Y3ErO4F4 [R-3m], F vacancy by ML-DD-RSH-CAM (remark: further charges may be stable; 4f levels left out) -> (0/1-) acceptor level above the valence band 6.93 eV